a-SiO2/a-HfO2 interface with Ge–Rb oxide interlayer (cation ratio 50:50, total cation dose 3.6×10¹⁴ cm⁻²)
functional: ML-DFT (r2SCAN)
remark: a learned potential made the glass; this method failed a lab check; the HfO2 is largely crystalline
Vt shift: -1.088 V

Bi3IrSe6 (P2_1/m)
functional: ML-r2SCAN+rVV10
hole effective mass: 0.96 m_e

amorphous 50HfO2-38ZrO2-12SiO2 (mol%)
functional: ML-r2SCAN with HSE06's shift
remark: a learned potential made the glass; this method failed a lab check
estimated optical band gap (Tauc): 5.32 eV

La3ScP5 (P6_3/mcm), (10-12) surface plane
functional: ML-DFT (r2SCAN)
work function: 3.26 eV

Ir (100)/monolayer WSSe (S side down) contact
functional: ML-r2SCAN+rVV10
rigid work of separation: 1.65 J m-2

cubic CdTe (100)/cubic Al (111)
functional: ML-r2SCAN+rVV10
remark: this method failed a lab check
ideal work of separation (W_sep): 0.77 J m-2

Ti2CH2 (P-3m1)
functional: ML-DFT (r2SCAN)
Drude plasma energy ħΩ_p: 4.06 eV

Os (10-10)/monolayer WSSe (Se side down) contact
functional: ML-r2SCAN+rVV10 with HSE06 band edges
remark: this method failed a lab check
n-type barrier height: 1.01 eV

Pd2Si on top of InAlAs2 (110)
functional: ML-DFT (r2SCAN)
interfacial energy: 0.86 J m-2

amorphous Se30In11Te59
functional: ML-r2SCAN with HSE06's shift
remark: a learned potential made the glass; this method failed a lab check
estimated optical band gap (Tauc): 0.66 eV

La3Ta2BiTeO13 (P-31c)
functional: ML-DFT (r2SCAN)
low-frequency dielectric constant: 45.5

ThNi2Sn2 (P4/nmm)
functional: ML-DFT (r2SCAN)
incompressibility: 122 GPa

Sr4TiZn2IrPt6 (R32)
functional: ML-r2SCAN, quasi-harmonic to first order
average linear CTE at 300 K (r2SCAN): 11.2 ppm/°C

LuScO2I2 (Pmm2), (001) surface plane
functional: ML-r2SCAN+rVV10
E_vac − E_VBM: 6.39 eV

CdGeO3 (R3c), (11-20) surface plane
functional: ML-DFT (PBEsol)
surface energy per unit area: 1.13 J m-2

Na4Np3PuS8 (R-3m)
functional: ML-DFT (r2SCAN)
estimated electronic band gap: 0.37 eV